Estimated by a model fitted to DFT

When P4/mmm MnPt(001) on top of I-43d Y2C3(100) is calculated with estimated r2SCAN+rVV10, the interface separation energy is 2.55 J m-2. We ran estimated r2SCAN+rVV10 on Pbcn Mo2C(010) on top of P6/mmm MgB2(10-10) and found that its interface separation energy is 4.57 J m-2. We ran estimated r2SCAN+rVV10 on Fm-3m Co2MnSi(110) on top of P6_3/mcm Hf5Si3(10-10) and found that its interface separation energy is 4.07 J m-2. We ran estimated r2SCAN+rVV10 on R32 Ni3S2(10-11) on top of P6_3/mmc MoS2(0001) (remark: this method failed a lab check: work of separation) and found that its interface separation energy is 0.51 J m-2. We ran estimated r2SCAN+rVV10 on F-43m NiMnSb(100) on R-3 NaBiO3(0001) (remark: this method failed a lab check: work of separation) and found that its interface separation energy is 3.59 J m-2. We ran estimated r2SCAN+rVV10 on Pm-3m SrHg(110) on top of Pnma CaSnO3(100) (remark: this method failed a lab check: work of separation) and found that its interface separation energy is 2.02 J m-2. We ran estimated r2SCAN+rVV10 on R32 Ni3Se2(10-11) on top of P6_3/m Si3N4(10-10) (remark: this method failed a lab check: work of separation) and found that its interface separation energy is 1.49 J m-2. We ran estimated r2SCAN+rVV10 on P6_222 TaGe2(0001) on top of Pnma BaCu2Se2(001) (remark: this method failed a lab check: work of separation) and found that its interface separation energy is 1.87 J m-2. We ran estimated r2SCAN+rVV10 on Fm-3m ScSb(100) on P6222 TaGe2(10-10) and found that its interface separation energy is 1.64 J m-2. We ran estimated r2SCAN+rVV10 on Fm-3m Al(100) on top of Fm-3m Rb2S(111) (remark: this method failed a lab check: work of separation) and found that its interface separation energy is 0.26 J m-2. We ran estimated r2SCAN+rVV10 on I4/mcm TiSb2(101) on top of Cmcm HfGe2(010) and found that its interface separation energy is 1.91 J m-2. We ran estimated r2SCAN+rVV10 on Fm-3m NiSi2(110) on top of Pm-3m VIr3(110) and found that its interface separation energy is 4.82 J m-2.